{"formula": "a-Fe58Co27B15", "xc": "ML-r2SCAN", "remark": "a learned potential made the glass; the modulus is about 15% above a fully relaxed glass's", "Young's modulus [GPa]": 167}
{"formula": "a-Sb30As20Te50", "xc": "ML-r2SCAN+rVV10", "remark": "a learned potential made the glass", "Young's modulus [GPa]": 21.6}
{"formula": "amorphous Sn62Hf19Co19 oxide", "xc": "ML-r2SCAN+rVV10", "remark": "a learned potential made the glass", "Young's modulus [GPa]": 129}
{"formula": "a-B59Mg41 (2.519 g/cm3)", "xc": "ML-r2SCAN+rVV10", "remark": "a learned potential made the glass", "Young's modulus [GPa]": 162}
{"formula": "a-Si0.98Al0.02O0.934N0.704", "xc": "ML-r2SCAN+rVV10", "remark": "a learned potential made the glass", "Young's modulus [GPa]": 148}
{"formula": "amorphous Te62Se29Ca9 oxide", "xc": "ML-r2SCAN+rVV10", "remark": "a learned potential made the glass", "Young's modulus [GPa]": 44.1}
{"formula": "a-C41La45H14 (3.004 g/cm3)", "xc": "ML-r2SCAN+rVV10", "remark": "a learned potential made the glass", "Young's modulus [GPa]": 126}
{"formula": "a-As23Ga26Se51", "xc": "ML-r2SCAN+rVV10", "remark": "a learned potential made the glass", "Young's modulus [GPa]": 29.6}
{"formula": "amorphous Ta59Pb21Ti20 oxide", "xc": "ML-r2SCAN+rVV10", "remark": "a learned potential made the glass", "Young's modulus [GPa]": 73}
{"formula": "a-Ge28In55Se17", "xc": "ML-r2SCAN+rVV10", "remark": "a learned potential made the glass", "Young's modulus [GPa]": 45.7}
{"formula": "a-Mg0.9Al0.1O0.7N0.233", "xc": "ML-r2SCAN+rVV10", "remark": "a learned potential made the glass", "Young's modulus [GPa]": 124}
{"formula": "amorphous Al55Si28Bi17 oxynitride with 9% N", "xc": "ML-r2SCAN+rVV10", "remark": "a learned potential made the glass", "Young's modulus [GPa]": 109}
{"formula": "amorphous 28.9Y2O3-27.3B2O3-43.8SiO2 (mol%)", "xc": "ML-r2SCAN+rVV10", "remark": "a learned potential made the glass", "Young's modulus [GPa]": 81}
{"formula": "amorphous 81HfO2-19BaO (mol%)", "xc": "ML-r2SCAN+rVV10", "remark": "a learned potential made the glass", "Young's modulus [GPa]": 111}
{"formula": "amorphous 68WO3-32ZnO (mol%)", "xc": "ML-r2SCAN+rVV10", "remark": "a learned potential made the glass", "Young's modulus [GPa]": 42.4}
{"formula": "a-As36Al13Se24Te27", "xc": "ML-r2SCAN+rVV10", "remark": "a learned potential made the glass", "Young's modulus [GPa]": 22.2}